{"compound": "monolayer h-BN on RuAl(110)", "method": "ML-r²SCAN+rVV10", "work of adhesion W_adh for rigid separation [J/m²]": 0.40}
{"compound": "RhNiAsCl", "space_group": "P4/nmm, #129", "system": "(101) surface plane", "method": "ML-RPBE", "C adsorption energy (RPBE) [eV]": 3.38}
{"compound": "Al₄CaS₇", "space_group": "Pmn2₁, #31", "system": "barium replacing calcium (Ba_Ca)", "method": "ML-HSE", "remark": "further charges may be stable", "E(0/+) - E_VBM [eV]": 0.44}
{"compound": "CdCa₅O₆", "space_group": "C2/m, #12", "system": "(511̄) surface plane", "method": "ML-r²SCAN", "E_surf [J/m²]": 0.82}
{"compound": "crystalline Mo3Ir on amorphous Al2O3", "method": "ML-r²SCAN", "remark": "a learned potential made the glass", "work of adhesion Wad for rigid separation [J/m²]": 2.46}
{"compound": "Hg₂Cs₂Te₂S", "space_group": "C2/m, #12", "method": "ML-r²SCAN+rVV10", "mh [m_0]": 0.75}
{"compound": "BaS₃O₇", "space_group": "P2₁/c, #14", "method": "ML-r²SCAN", "static relative permittivity": 7.5}
{"compound": "K(110) on CoSi(001) (FeSi structure)", "method": "ML-r²SCAN+rVV10", "remark": "this method failed a lab check", "ideal work of separation [J/m²]": 1.15}
{"compound": "Gd2W4O15", "space_group": "P-1", "method": "ML-r²SCAN+U+rVV10", "remark": "without LO-TO splitting", "highest-frequency Γ mode without LO–TO splitting [1/cm]": 1001}
{"compound": "GaPd₃S₃Se₂", "space_group": "Pbcn, #60", "method": "ML-r²SCAN", "bulk elastic modulus [GPa]": 67}
{"compound": "PdCs₂IBr₅", "space_group": "I4mm, #107", "method": "ML-r²SCAN+U", "electron effective mass m* [m_0]": 0.42}
{"compound": "Pb (001) on a BeO (101̄0) (wurtzite structure) substrate", "method": "ML-r²SCAN+rVV10", "remark": "this method failed a lab check", "ideal work of separation [J/m²]": 0.33}